formula; symmetry; system; method; remark; result
HfCo; Pm-3m; (210) surface; ML-r²SCAN; -; E_surf 2.53 J m⁻²
ZrPdCuAl; F-43m; -; ML-r²SCAN; -; Drude plasma energy ħΩ_p 3.82 eV
PbTiO3(100) [P4mm]/CaBr2(010) [Pnnm] stack; -; -; ML-r2SCAN+rVV10 with HSE06 band edges; -; VBM of PbTiO3 relative to CaBr2 0.17 eV
Bi; R-3m; dilute Sc solute; ML-r2SCAN+rVV10; -; enthalpy of dissolution of the solute from its elemental form -0.10 eV
Fe7Al8; P4/mmm; -; ML-r²SCAN; -; bulk elastic modulus 129 GPa
MoWBr4Cl4; P3; -; ML-r2SCAN+U+rVV10; -; mh 6.4 m₀
CaVF5; P21/c; -; ML-HSE; -; electronic part of the relative permittivity (εel) 2.18
1L PbI2 in contact with ZrSiTe; -; -; ML-r2SCAN+rVV10; -; ideal work of separation (unrelaxed) 0.19 J m⁻²
MnGeAsP; Cc; antisite Ge on the Mn sublattice (GeMn), in the growth regime where the defect forms most readily; ML-r2SCAN with HSE06 band edges; further charges may be stable; ΔHf (EF = E_VBM + Eg/2) 1.27 eV
Se38Sb27Si15S11Ge9 glass; -; -; an ML model of a learned potential; -; mass per unit volume 4.16 g/cm^3
HgAlF4; P-42c; antisite Al on the Hg sublattice (AlHg); ML-r2SCAN with HSE06 band edges; further charges may be stable; (+/0) donor level above the valence band 2.78 eV
TiNb3(PO4)6; P1; -; ML-r2SCAN+U; -; static k value 11.0
a-SiO2/a-HfO2 interface with Nb–Y oxide interlayer (cation ratio 75:25); -; -; ML-r²SCAN; "a learned potential made the glass; this method failed a lab check; the HfO2 is largely crystalline"; Vt shift -0.183 V
O8H12CaN2S2; C2/c; -; ML-r2SCAN+rVV10; -; predicted energy gap 5.81 eV
Sr2Al2Se5; Ima2; vacancy-mediated Sr self-diffusion, ion charge: 2, path: the easiest; ML-r2SCAN on a learned potential's paths; -; migration energy 0.96 eV
Te44Se38As11Si7 glass; -; -; ML-r2SCAN with HSE06's shift; "a learned potential made the glass; this method failed a lab check"; predicted optical gap E_opt from Tauc extrapolation 0.88 eV
CaSc6O4N4; C2/c; temperature: 300; ML-r²SCAN; -; r2SCAN-BTE orientationally averaged lattice thermal conductivity at room temperature in the isotopically pure limit 11.4 W/m-K
BaZrSiO5; C2/c; -; ML-r²SCAN; -; shear modulus 53 GPa
NbGe2(0001) [P6_222] on BaSi2O5(100) [Pnma]; -; -; ML-r2SCAN+rVV10 with HSE06 band edges; this method failed a lab check; Schottky barrier to the conduction band 2.20 eV
InSiSe3 (10-12) surface; P-31m; -; ML-r2SCAN+rVV10; -; E_surf 0.35 J m⁻²
PbSe(100) [Fm-3m]/HfO2(001) [P4_2/nmc] interface, fit 3; -; -; ML-r2SCAN+rVV10; this method failed a lab check; work of separation 0.47 J m⁻²
MgSO4·2H2O; R3; -; ML-r²SCAN; -; shear modulus 23.0 GPa
Au(111) [Fm-3m] on Bi12GeO20(110) [I23]; -; -; ML-r2SCAN+rVV10 with HSE06 band edges; this method failed a lab check; Schottky barrier to the conduction band 1.46 eV
amorphous Si69Ca13La11P7 oxide; -; -; ML-r2SCAN with HSE06's shift; "a learned potential made the glass; this method failed a lab check"; predicted optical gap E_opt from Tauc extrapolation 6.71 eV
Lu2O3-Li2O glass (32 mol% Li2O, balance Lu2O3); -; -; ML-r2SCAN with HSE06's shift; "a learned potential made the glass; this method failed a lab check"; predicted optical gap E_opt from Tauc extrapolation 4.89 eV
HfScRh; Pnma; -; ML-r²SCAN; -; Drude plasma energy ħΩ_p 2.50 eV
a-AlTaO4 deposited on 1L WSe2; -; -; ML-r2SCAN with hybrid band edges; "a learned potential made the glass; this method failed a lab check"; conduction-band offset ΔEc (AlTaO4 relative to WSe2) 0.73 eV
crystalline Ta3WHf4 electrode on a-HfO2, with 2 O/nm² at the interface; -; -; ML-r²SCAN; "a learned potential made the glass; this method failed a lab check"; Φm,eff 3.66 eV
KNaB2H8O8; P21/c; -; ML-r²SCAN; -; r2SCAN-BTE orientationally averaged lattice thermal conductivity at room temperature in the isotopically pure limit 1.22 W/m-K
Ba4Nb2TeO12; R3m; N on O's site; ML-r2SCAN with HSE06 band edges; further charges may be stable; (0/−) acceptor level above the valence band 1.61 eV
Pt3Ga7; C2/m; -; ML-r²SCAN; -; Drude plasma energy ħΩ_p 4.84 eV
Th4SnGe3Se12; Pccn; -; ML-r2SCAN+rVV10; -; bulk elastic modulus 54 GPa